Surrogate-model predictions

cubic Sc2O3 (space group Ia-3), As on O's site next to a vacancy of O; ML-predicted hybrid DFT (HSE06) (remark: shallow levels aren't counted); (+7/+5) transition level above the valence band 0.86 eV
HfO2 (space group Pca21), B on Hf's site next to Ti on Hf's site; ML-hybrid DFT (HSE06); pair binding energy (> 0 is attractive) for B_{Hf}^{-2} + Ti_{Hf}^{-2} -> (B_{Hf}-Ti_{Hf})^{-4} -0.11 eV